These calculated values have been blurred a little, so none is exact.

Estimated conduction-band offset (BP minus TmOI) for the cubic BP(110)/tetragonal TmOI(001) interface (remark: 4f levels left out) (approximate r2SCAN+rVV10 with HSE06 band edges): about -1.3 eV.
Property: conduction-band offset (Y$_{3}$Al$_{5}$O$_{12}$ minus CdSe); system: the cubic Y$_{3}$Al$_{5}$O$_{12}$(110)/cubic CdSe(110) interface; approximate r2SCAN+rVV10 with HSE06 band edges value: about 2.93 eV.
Q: What is the approximate r2SCAN+rVV10 with HSE06 band edges conduction-band offset (HfO$_{2}$ minus MgH$_{2}$) for Fm-3m HfO2(111) on P42/mnm MgH2(100)? A: -0.26 eV.
Q: What is the approximate r2SCAN+rVV10 with HSE06 band edges conduction-band offset (Te$_{3}$SeO$_{8}$ minus LaOF) for P-1 Te3SeO8(001) on P4/nmm LaOF(100)? A: -1.8 eV.
